Surrogate-model predictions

estimated r2SCAN+rVV10 run on rhombohedral B(11-20) with a tetragonal MnO2(100) overlayer finished: separation work = 3.24 J m⁻²